Surrogate-model predictions

Calculations on C on O's site next to Fe on Zn's site in wurtzite ZnO in P63mc with ML-estimated HSE06 (remark: shallow levels aren't counted) yield a (+2/+1) charge transition level above the VBM of 0.69 eV.